Approximate values from a learned model for real and hypothetical materials (not first-principles results):

We ran ML-DFT-r2SCAN on Sc3Mn2Fe3Si3B5 in P4/nmm and found that its phonon free energy at 1000 K is -199 meV atom⁻¹.